Estimated by a model fitted to DFT

4H-SiC, single F interstitial in the first coordination shell of the Cr interstitial by ML-predicted HSE06 -> E_B (neutral) 3.51 eV
monoclinic HfO2, B on Hf's site next to Ta on Hf's site by surrogate HSE06 (remark: shallow levels aren't counted) -> ε(+2/+1) measured down from the conduction band edge 5.25 eV